Predictions of a model fitted to DFT for possibly hypothetical materials.

When a-Mo53Hf47 is calculated with ML-DFT (r2SCAN) (remark: a learned potential made the glass), the volumetric mass density is 12.25 g/cm^3.